Predictions of a model fitted to DFT (not calculations):

Ta3Li (space group Ima2, No. 46)
functional: ML-DFT (r2SCAN)
v_t: 1.96 km/s

ScPbSe (space group P4/nmm)
functional: ML-DFT (r2SCAN)
v_t: 1.98 km/s

Na2Mg2Zn5Cd4S12 (space group P-1, No. 2)
functional: ML-DFT (r2SCAN)
v_t: 2.34 km/s

BiGaWO6 (space group P-31c, No. 163)
functional: ML-DFT (r2SCAN)
v_t: 2.87 km/s

ordered NaSn0.5Ge0.5P (space group Pmn2_1, No. 31)
functional: ML-r2SCAN+rVV10
v_t: 2.47 km/s

Sc3Ru2 (space group I4_1/amd, No. 141)
functional: ML-DFT (r2SCAN)
v_t: 2.75 km/s

BaSr(CO3)2 (space group P21/m)
functional: ML-DFT (r2SCAN)
v_t: 2.56 km/s

Ba2Sr4Zr3Pd12 (space group Cm, No. 8)
functional: ML-DFT (r2SCAN)
v_t: 1.82 km/s

NbMnIrAl (space group F-43m)
functional: ML-DFT (r2SCAN)
v_t: 3.46 km/s

Ti3Ru2RhAl3 (space group P-62m)
functional: ML-DFT (r2SCAN)
v_t: 3.31 km/s

Gd2Sc2CSb2 (space group I4/mmm, No. 139)
functional: ML-DFT (r2SCAN)
v_t: 2.69 km/s

FeCo2P3Pd3O18 (space group Cm)
functional: ML-r2SCAN+U
v_t: 3.59 km/s